Formula, Symmetry, Method, Remark, Result
Nb₂BiPO₉ (1 1 0), "C222₁, no. 20", ML-r2SCAN, -, IP 7.4 eV
Sc6CoBi4Se9S7, P21/c, ML-r2SCAN, -, effective mass of holes 1.3 mₑ
amorphous SiO2/HfO2 with an oxide layer of 75% Ca and 25% Pm, -, ML-r2SCAN, a learned potential made the glass; this method failed a lab check; the HfO2 is largely crystalline, ΔV_th -0.81 V
Nb₃Ga/zinc oxide (101̄0) metal-semiconductor junction, -, ML-r2SCAN with HSE06 band edges, this method failed a lab check, n-SBH -0.1 eV
"largely disordered PbPd/a-HfO₂, interfacial oxygen 4.5 nm⁻²", -, ML-r2SCAN, a learned potential made the glass; this method failed a lab check, effective metal work function 5.3 eV
amorphous Sn66In19Hf15 oxide, -, ML-r2SCAN+rVV10, a learned potential made the glass, mass density (ρ) 7.1 g/cm3
ordered Cd₀.₅Zn₀.₅I₂, "I4₁/a, no. 88", ML-HSE06, -, predicted energy gap 3.4 eV
amorphous 74.2SiO₂·25.8Ta₂O₅, -, ML-r2SCAN, a learned potential made the glass, DC dielectric constant 8
ordered Mg₀.₅Zn₀.₅O, "I4̄2d, no. 122", "ML-r2SCAN, quasi-harmonic to first order", -, r²SCAN orientation-averaged coefficient of linear thermal expansion at 300 K 4 ×10⁻⁶ K⁻¹
RbIF₂, "R3̄m, no. 166", ML-r2SCAN, -, effective mass of holes 4 mₑ
ordered Sr₀.₂₅Ca₀.₇₅F₂, "R3̄m, no. 166", ML-r2SCAN+rVV10, -, electron band mass 0.6 mₑ
potassium disulfide, "P6̄2m, no. 189", ML-r2SCAN+rVV10, without LO-TO splitting, highest-frequency Γ mode without LO–TO splitting 483 1/cm